Machine-learning estimates, not calculations

| Compound | Functional | Remark | Work of separation per unit area [J/m^2] |
|---|---|---|---|
| Bi₂O₃(101̄) [P2₁/c] covered by Ag₂ZnSnS₄(001) [I4̄2m] | ML-predicted r²SCAN+rVV10 | - | 0.62 |
| Pm-3m CsCl(110) on Fd-3m Mg2GeO4(110) | ML-predicted r²SCAN+rVV10 | - | 1.08 |
| BaCu₂Se₂(100) [Pnma] covered by Co₂MnGa(111) [Fm3̄m] | ML-predicted r²SCAN+rVV10 | this method failed a lab check: work of separation | 2.68 |
| La(100) [Fm3̄m] covered by MoSi₂(101) [I4/mmm] | ML-predicted r²SCAN+rVV10 | - | 3.07 |